ML estimates for real and hypothetical materials (not calculations):

Formula	Functional	Remark	Electron Schottky barrier [eV]
Pd₃B deposited on AlGaSb₂(110)	ML-r²SCAN with HSE06 band edges	this method failed a lab check	0.49
LaPd₅ deposited on β-Ga₂O₃(-201)	ML-r²SCAN with HSE06 band edges	this method failed a lab check	0.26
Ni₂In deposited on 3C-SiC(001)	ML-r²SCAN with HSE06 band edges	this method failed a lab check	0.70
Pd5In3 on Si(001), with segregated N	ML-r²SCAN with HSE06 band edges	this method failed a lab check	0.66
TaNi₂Ga deposited on Si(110), with N segregation	ML-r²SCAN with HSE06 band edges	this method failed a lab check	0.47
Ca₅Si₃ deposited on ZnSe(110)	ML-r²SCAN with HSE06 band edges	this method failed a lab check	0.50
Hf₅Ge₃ deposited on GaAs(110)	ML-r²SCAN with HSE06 band edges	this method failed a lab check	0.49
YAg deposited on Ge(110)	ML-r²SCAN with HSE06 band edges	this method failed a lab check	0.51